Provenance: each value below was estimated by a machine-learned model emulating the named method, and none was calculated or measured. Some random noise has been added.

Next is the Al_i defect where TiAl2 meets Si(110) (remark: an idealized interface), where ML-predicted r2SCAN puts the energy of segregation (dopant at the optimal interface site minus dopant in the semiconductor) at -2.4 eV.
[ML-predicted r2SCAN] The segregation energy (final minus initial energy as the dopant leaves the semiconductor interior for the best interface site) for one C atom in place of a host Si atom at the interface between amorphous Ho2Si2O7 and Si(001) (remark: an idealized interface; a learned potential made the glass) is -1.1 eV.
According to ML-predicted r2SCAN, the minimum segregation energy (interface minus semiconductor interior, at the most favourable site) for an extra W atom between lattice sites sitting between the Mo film and the Si(111) surface (remark: an idealized interface) equals about -2.5 eV.
We consider the interface between Ba(110) and Co2Si-type Ni2Si(100) containing C impurities at 5.8e14 cm⁻² (remark: this method has passed no lab check, and failed one on pairs that react), for which the ML-predicted r2SCAN+rVV10 separation energy per unit area (after relaxation, impurity kept on the side that minimizes the energy) is 1.5 J/m².
Here the bulk-to-interface segregation energy for an interstitial N atom at the interface of Si(110) with an overlayer of Ca5Ge3 (remark: an idealized interface) is given by ML-predicted r2SCAN as -2.7 eV.
We report the ML-predicted HSE06 defect-pair binding energy for Ba on the Ge sublattice next to the Ag_i defect in SiGe, ordered as zinc blende (the real alloy is random) (remark: all defects neutral) as 2.90 eV.
